Crystal & Space group & Functional & E$_{form}$ [eV/atom] \\
\hline
LaCo2IrGa4 & R-3m & ML-DFT-r2SCAN & -0.42 \\
CsBaAlSeS3 & P1 & ML-DFT-r2SCAN & -1.53 \\
Zn2Be4SeS5 & Cm & ML-r2SCAN+rVV10 & -1.08 \\
ZnWO$_4$ & Cmc2$_1$, #36 & ML-DFT-r2SCAN & -2.07 \\
Ac$_2$NiMnO$_6$ & Fm-3m, #225 & ML-r2SCAN+U & -2.85 \\
MgSnAs$_2$ & I-42d, #122 & ML-r2SCANh & -0.43 \\
Zr$_2$Sc$_3$Zn$_6$In$_3$N$_9$ & P6$_3$mc, #186 & ML-DFT-r2SCAN & -0.96 \\
Ce9Cr3Mo3NO4 & Amm2 & ML-DFT-r2SCAN & -1.35 \\